Predictions of a model fitted to DFT for known or invented materials (not first-principles results).

Task: estimate the ML-r2SCAN result for the YPt2/β-Ga2O3(-201) interface.
Answer: interface energy per unit area -1.4 J m⁻²

Q: What does ML-r²SCAN+rVV10 give for a single titanium impurity atom in Te in No. 166?
A: The ΔH_sol (elemental solute reference) is -1.5 eV.

Task: estimate the ML-r²SCAN+U result for CoSnNbO6 in No. 4.
Answer: effective mass of holes 4 mₑ

Task: estimate the ML-r2SCAN result for largely disordered ScSr on amorphous ZrO2 (remark: a learned potential made the glass).
Answer: unrelaxed Wad 4.3 J m⁻²

Task: estimate the ML-r²SCAN with HSE06 band edges result for C incorporated on the Sb sublattice in arsenopyrite-type RhSb2 (at the defect's most favorable μ limit) (remark: further charges may be stable).
Answer: formation energy (EF = Eg/2) 4.1 eV

Task: estimate the ML-r2SCAN result for the (31-2) facet of Sc3AsSe2 in No. 12.
Answer: work function 3.1 eV

Task: estimate the ML-r²SCAN+rVV10 result for Ga7Ag3Hg6Te14S4 in No. 2 (remark: without LO-TO splitting).
Answer: highest Γ-point phonon frequency 332 cm-1

Task: estimate the ML-r²SCAN+rVV10 result for the (110) facet of AgMgZnAlS4 in No. 82.
Answer: surface energy σ 0.8 J m⁻²